Surrogate-model predictions for real and hypothetical materials (not first-principles results):

We ran ML-r²SCAN+rVV10 on a (1 0 0)-oriented SrBeS2 surface (Pa-3) and found that its ionization potential is 5.26 eV.
When a (1 1 0)-oriented LaCo2AlO5 surface (P-1) is calculated with ML-r²SCAN+U, the ionization potential is 4.75 eV.